ML estimates for possibly hypothetical materials (not first-principles results):

Calculations on gold in aluminum at 550 K with ML-r2SCAN meta-GGA yield a Gibbs free energy of grain boundary segregation of -0.45 eV. Calculations on Hf in Pd at 800 K with ML-r2SCAN meta-GGA yield a Gibbs free energy of grain boundary segregation of 0.00 eV.